Surrogate-model predictions for materials that may not exist (not calculations):

At the ML-r2SCAN level, AlSiO₂N (Pca2₁) shows a high-frequency relative permittivity of 2.9.

At the ML-r2SCAN on a learned potential's paths level, Mg vacancy (V(Mg)) diffusion in Mg₆PdO₈ (Fm3̄m) (ion charge: 2, path: the easiest) shows a migration barrier of 0.9 eV.

According to ML-r2SCAN+rVV10, BaH₄P₂O₈ (P1̄) has a rigidity modulus of 19 GPa.

According to ML-r2SCAN+U, FeAlAsO₅ (C2/c) has a rigidity modulus of 74 GPa.

According to ML-r2SCAN, CdPtTeO₆ (P3̄1c) has a predicted electronic band gap of 2.0 eV.

According to ML-r2SCAN, LuScCl₆ (R3̄) has an electronic contribution to the dielectric constant from r2SCAN of 3.2.

According to ML-r2SCAN, the (0001) face of Nb₂Fe₃Pt (P6₃/mmc) has a work function of 4.1 eV.

According to ML-r2SCAN, La6SnGe2Te3 (P4/mbm) has a resistivity ρ at 300 K of 67 micro-ohm cm.

At the ML-r2SCAN level, Li solute in Ag at 400 K shows a free energy change per solute atom on segregation from the bulk to grain boundaries of -0.1 eV.

According to ML-r2SCAN+rVV10 with HSE06 band edges, Fm-3m Cs2TeCl6(110) on R-3m Sb2Te3(0001) has a ΔEv (Cs₂TeCl₆ relative to Sb₂Te₃) of -2.2 eV.

At the ML-r2SCAN level, Y2ScIn22Rh7 (Pnma) shows a resistivity ρ at 300 K of 50 micro-ohm cm.

According to ML-r2SCAN with hybrid band edges, amorphous Ga0.8B0.2O1.5 on GaN (remark: a learned potential made the glass; this method failed a lab check) has an electron injection barrier of 0.9 eV.

At the ML-r2SCAN+rVV10 level, C₁₇H₁₇N₃Zn (C2/c) shows a conduction-band effective mass of 6 m₀.

According to ML-r2SCAN+U, KLuGeO₃ (Cmcm) has a conduction-band effective mass of 0.8 m₀.

At the ML-r2SCAN+U level, CuTe(SO₄)₂ (C2/m) shows a conduction-band effective mass of 10 m₀.

According to ML-r2SCAN, Sr₄AlZr₃Si₄O₁₉F (P1̄) has a bulk modulus K of 114 GPa.

At the ML-r2SCAN+rVV10 with HSE06 band edges level, the orthorhombic P(010)/rhombohedral MoS₂(0001) heterojunction shows a ΔEv (P relative to MoS₂) of 0.9 eV.

At the ML model of a dielectric-dependent hybrid + SOC level, a β-Lu₂O₃/β-AlGaO₃ heterostructure, strained to β-Al₁.₅In₀.₅O₃ (001) (remark: this method failed a lab check) shows a ΔEc (β-AlGaO₃ relative to β-Lu₂O₃) of -0.8 eV.

At the ML-r2SCAN level, Hf2Mg3In (Fmmm) shows a plasma frequency of 3.5 eV.

According to ML-r2SCAN+rVV10, averaged at 300 K, Ni5O4(OH)F (P-3m1) has an average effective mass of holes of 2.6 m₀.

At the ML-r2SCAN+rVV10 on a learned potential's paths level, Te vacancy (V(Te)) diffusion in ScTe₅ (P1̄) (ion charge: -2, path: the easiest) shows a migration barrier of 0.6 eV.

At the ML-r2SCAN+D3 level, a-AsSe (atomic ratio As:Se = 6:94) (remark: a learned potential made the glass) shows an energy of formation (E_form) of 0.1 eV per atom.

According to ML-r2SCAN, LiClF₆ (C2/m) has a predicted electronic band gap of 3.4 eV.

At the ML model of a learned potential level, a-Si–Y–O–N (31.8 at.% Si, 4.8 at.% Y, 48.9 at.% O and 14.6 at.% N) shows a density (d) of 2.8 g/cm³.